Estimates for ideal, clean interfaces

compound  theory  work of separation [J/m²]
KTbS2(0001)/InS(010) stack  surrogate r²SCAN+rVV10  0.34
FeSe2(101)/TiPtGe(110) stack  surrogate r²SCAN+rVV10  1.79